Surrogate-model predictions

formula; case; functional; result
3C-carborundum; Al(C)-Bi(C) pair; estimated HSE06; complex binding energy for (Al(C)–Bi(C))^0 from Al(C)^- + Bi(C)^+ (positive if bound) 0.59 eV
monoclinic gallia; C(O)-Ta(Ga) pair; ML-predicted HSE06; complex binding energy for Fermi level at the conduction band minimum (positive if bound) 1.24 eV